According to ML-r2SCAN+rVV10 shifted to the HSE06 gap, CrBi₂Rb₃Se₆ (space group C2/m) has a birefringence in the long-wavelength limit of 0.32.
According to ML-r2SCAN shifted to the HSE06 gap, AsF₃ (space group R3m) has a birefringence in the long-wavelength limit of 0.061.